These calculated values have been blurred a little, so none is exact

| Crystal | Case | Theory | Association energy (E<sub>F</sub> at the CBM, > 0 is attractive) [eV] |
|---|---|---|---|
| GaN | pair made of O replacing N and Si replacing Ga | approximate HSE06 hybrid DFT | -0.46 |